Task: estimate the ML-r²SCAN+rVV10 with HSE06 band edges result for a cubic NaCl (100)/orthorhombic Ag2SiO3 (010) heterostructure.
Answer: valence band lineup (NaCl measured from Ag2SiO3) -1.8 eV

Task: estimate the ML-r²SCAN+rVV10 with HSE06 band edges result for a trigonal SnS2 (0001)/rhombohedral Ga2O3 (01-12) heterostructure.
Answer: valence band lineup (SnS2 measured from Ga2O3) 0.5 eV

Q: What does ML-r²SCAN+rVV10 with HSE06 band edges give for a tetragonal ZnSnP2 (101)/tetragonal Rb2HgO2 (001) heterostructure, coincidence cell 2?
A: The valence band lineup (ZnSnP2 measured from Rb2HgO2) is -0.1 eV.

Task: estimate the ML-r²SCAN+rVV10 with HSE06 band edges result for a cubic NaCl (110)/tetragonal SnO (001) heterostructure.
Answer: valence band lineup (NaCl measured from SnO) -3.4 eV

Q: What does ML-r²SCAN+rVV10 with HSE06 band edges give for I41/amd ZrSiO4(110) on F-43m ErNiSb(110) (remark: 4f levels left out)?
A: The valence band lineup (ZrSiO4 measured from ErNiSb) is -4.8 eV.

Q: What does ML-r²SCAN+rVV10 with HSE06 band edges give for a monoclinic PrCuS2 (001)/tetragonal MgF2 (101) heterostructure, coincidence cell 2 (remark: 4f levels left out)?
A: The valence band lineup (PrCuS2 measured from MgF2) is 5.4 eV.

Task: estimate the ML-r²SCAN+rVV10 with HSE06 band edges result for a cubic BAs (100)/tetragonal MgF2 (100) heterostructure.
Answer: valence band lineup (BAs measured from MgF2) 6.4 eV

Q: What does ML-r²SCAN+rVV10 with HSE06 band edges give for a trigonal SrSb2O6 (11-20)/rhombohedral Ca2PI (10-14) heterostructure, coincidence cell 2?
A: The valence band lineup (SrSb2O6 measured from Ca2PI) is -3.4 eV.

Q: What does ML-r²SCAN+rVV10 with HSE06 band edges give for a rhombohedral Bi2Se3 (0001)/tetragonal FeGa3 (001) heterostructure?
A: The valence band lineup (Bi2Se3 measured from FeGa3) is -0.4 eV.

Task: estimate the ML-r²SCAN+rVV10 with HSE06 band edges result for a monoclinic TiS3 (001)/rhombohedral RbDyO2 (10-14) heterostructure (remark: 4f levels left out).
Answer: valence band lineup (TiS3 measured from RbDyO2) -0.1 eV

Task: estimate the ML-r²SCAN+rVV10 with HSE06 band edges result for a chalcopyrite MgGeAs2 (100)/cubic SnTe (100) heterostructure.
Answer: valence band lineup (MgGeAs2 measured from SnTe) -0.7 eV

Task: estimate the ML-r²SCAN+rVV10 with HSE06 band edges result for an orthorhombic RuAs2 (010)/antifluorite Be2C (111) heterostructure.
Answer: valence band lineup (RuAs2 measured from Be2C) -0.6 eV

Q: What does ML-r²SCAN+rVV10 with HSE06 band edges give for a zinc-blende AlSb (110)/rhombohedral CaPtF6 (11-20) heterostructure?
A: The valence band lineup (AlSb measured from CaPtF6) is 3.4 eV.

Q: What does ML-r²SCAN+rVV10 with HSE06 band edges give for a monoclinic La2Si2O7 (001)/tetragonal MgH2 (100) heterostructure?
A: The valence band lineup (La2Si2O7 measured from MgH2) is -1.3 eV.

Task: estimate the ML-r²SCAN+rVV10 with HSE06 band edges result for a trigonal HfS2 (0001)/tetragonal Cu2ZnGeS4 (110) heterostructure.
Answer: valence band lineup (HfS2 measured from Cu2ZnGeS4) -0.7 eV

Q: What does ML-r²SCAN+rVV10 with HSE06 band edges give for Cmcm CaPtO3(010) on Pm-3m BaSnO3(110)?
A: The valence band lineup (CaPtO3 measured from BaSnO3) is 1.2 eV.

Q: What does ML-r²SCAN+rVV10 with HSE06 band edges give for a cubic LiBr (100)/PbFCl-type LaSF (001) heterostructure, coincidence cell 2?
A: The valence band lineup (LiBr measured from LaSF) is -0.5 eV.

Task: estimate the ML-r²SCAN+rVV10 with HSE06 band edges result for a cubic AlAs (110)/monoclinic Bi2In4S9 (001) heterostructure.
Answer: valence band lineup (AlAs measured from Bi2In4S9) 0.9 eV

Q: What does ML-r²SCAN+rVV10 with HSE06 band edges give for an orthorhombic MgGeN2 (010)/orthorhombic PbZrO3 (100) heterostructure?
A: The valence band lineup (MgGeN2 measured from PbZrO3) is -0.8 eV.

Task: estimate the ML-r²SCAN+rVV10 with HSE06 band edges result for a cubic NaF (100)/tetragonal BaSrTi2O6 (100) [perovskite (110)] heterostructure.
Answer: valence band lineup (NaF measured from BaSrTi2O6) -2.9 eV

Task: estimate the ML-r²SCAN+rVV10 with HSE06 band edges result for I-42m Cu2CdGeTe4(001) on R-3m Sr3P2O8(0001).
Answer: valence band lineup (Cu2CdGeTe4 measured from Sr3P2O8) 2.1 eV

Task: estimate the ML-r²SCAN+rVV10 with HSE06 band edges result for an orthorhombic Rh2O3 (100)/pyrochlore La2Zr2O7 (110) heterostructure.
Answer: valence band lineup (Rh2O3 measured from La2Zr2O7) 1.4 eV

Task: estimate the ML-r²SCAN+rVV10 with HSE06 band edges result for a trigonal GeO2 (10-10)/orthorhombic Ca2Ge (001) heterostructure.
Answer: valence band lineup (GeO2 measured from Ca2Ge) -4.5 eV

Q: What does ML-r²SCAN+rVV10 with HSE06 band edges give for R-3 MgPdF6(01-12) on P3121 GaPO4(0001), fit 2?
A: The valence band lineup (MgPdF6 measured from GaPO4) is -1.8 eV.

Task: estimate the ML-r²SCAN+rVV10 with HSE06 band edges result for a monoclinic BiO2 (100)/fluorite CaF2 (111) heterostructure.
Answer: valence band lineup (BiO2 measured from CaF2) 3.1 eV

Task: estimate the ML-r²SCAN+rVV10 with HSE06 band edges result for a rhombohedral NaHoS2 (0001)/tetragonal Cu2CdGeSe4 (001) heterostructure (remark: 4f levels left out).
Answer: valence band lineup (NaHoS2 measured from Cu2CdGeSe4) -0.5 eV

Q: What does ML-r²SCAN+rVV10 with HSE06 band edges give for a rhombohedral GeTe (11-20)/rhombohedral RbYS2 (10-14) heterostructure?
A: The valence band lineup (GeTe measured from RbYS2) is 1.7 eV.

Task: estimate the ML-r²SCAN+rVV10 with HSE06 band edges result for an orthorhombic TlF (001)/cubic CeO2 (111) heterostructure.
Answer: valence band lineup (TlF measured from CeO2) 0.6 eV

Task: estimate the ML-r²SCAN+rVV10 with HSE06 band edges result for P21/c SrNb2O6(010) on P-3m1 HfS2(0001).
Answer: valence band lineup (SrNb2O6 measured from HfS2) -0.7 eV

Q: What does ML-r²SCAN+rVV10 with HSE06 band edges give for a hexagonal BaAgSb (0001)/columbite CaNb2O6 (010) heterostructure?
A: The valence band lineup (BaAgSb measured from CaNb2O6) is 5.1 eV.

Task: estimate the ML-r²SCAN+rVV10 with HSE06 band edges result for a hexagonal MoS2 (0001)/zinc-blende AlSb (110) heterostructure.
Answer: valence band lineup (MoS2 measured from AlSb) -0.5 eV

Q: What does ML-r²SCAN+rVV10 with HSE06 band edges give for a cubic SrTiO3 (110)/orthorhombic Ag5SbS4 (110) heterostructure?
A: The valence band lineup (SrTiO3 measured from Ag5SbS4) is -1.6 eV.